Estimates, from a fitted model

# ML-estimated electrical resistivity [microhm-centimetres]; ML-estimated highest zone-centre phonon frequency [cm-1]
DyCo2B2C is 52 1030
Sn<sub>12</sub>Sb<sub>65</sub>Pt<sub>23</sub> is 91 191
NdMoSe is 124 251
Tb<sub>6</sub>Bi<sub>2</sub>Os is 176 164
hexagonal Na<sub>1.8</sub>Mo<sub>6</sub>Se<sub>5.94</sub>S<sub>0.06</sub> (P6<sub>3</sub>/m, no. 176) is 106 342
CePtIn<sub>3.87</sub>Zn<sub>0.13</sub> is 40.3 186
RhGe3 is 102 262
Ho2Al3Ni4C3 is 49.4 693
PrBiS is 73 241
YRhC2 is 87 1223
Dy<sub>3</sub>PbGa is 102 198
hexagonal Ti<sub>2</sub>CSe (P6<sub>3</sub>/mmc, no. 194) is 53 593
TiRhSi is 212 426
Co<sub>0.3</sub>V<sub>0.7</sub> is 92 347
tetragonal Co₂ErB₂N (#139) is 59 939
Ba<sub>3</sub>LiGe is 283 237